Estimates, from a fitted model

Columns: ML-estimated shear modulus [GPa]; ML-estimated formation enthalpy [eV per atom]; ML-estimated Debye temperature [kelvins]; ML-estimated mean atomic volume [Å³/atom]
In0.94Cd0.06 7.6 -0.03 120 26.0
tellurium tetrabromide 5.6 -0.39 110 35.4
SnNi$_2$O$_4$ 74 -1.56 490 10.77
Te$_{0.9}$O$_{0.1}$Br$_2$ 6.5 -0.38 120 33.9
Y$_{0.78}$La$_{0.22}$FeO$_3$ 81 -2.86 520 11.65
SrKF$_3$ 22.8 -3.69 340 18.83
CuV$_2$C 75 -0.27 450 11.27
Na$_2$GeW$_3$O$_8$ 64 -2.04 410 11.85
Fe$_2$AlC 96 -0.17 550 10.54
Pd$_5$Ge$_2$ 44.0 -0.51 270 14.69
V$_2$CS 109 -0.78 600 11.52
Cs4PtBr8 5.4 -1.47 110 38.3
Ti$_3$GeSi$_{0.1}$C$_{1.9}$ 132 -0.91 710 12.40
Cd$_{0.1}$Ca$_{0.9}$H$_2$Se$_2$ 11.4 -0.87 210 19.90
Ce2CdSe2S2 24.0 -1.90 220 26.9
ZrSbMo 83 -0.56 350 19.43